RbBaCl3 in No. 161 by ML-r²SCAN -> r²SCAN energy gap without spin-orbit interaction 5.84 eV
LiSr2NaO4 in No. 123 by ML-r²SCAN -> r²SCAN energy gap without spin-orbit interaction 2.27 eV
KLi2SbCl6 in No. 146 by ML-r²SCAN -> r²SCAN energy gap without spin-orbit interaction 3.91 eV
C18H18V2O6 in No. 2 by ML-r²SCAN -> r²SCAN energy gap without spin-orbit interaction 2.50 eV